- Ra2BiMoO6 (No. 139): ML-r²SCAN+U ΔEf -2.34 eV per atom